crystal, space group, functional, highest phonon frequency [cm-1]
Rb2MnO3, Cmce, ML-r²SCAN+U, 815
Ca2Ni3Al9, C2/c, ML-r²SCAN, 409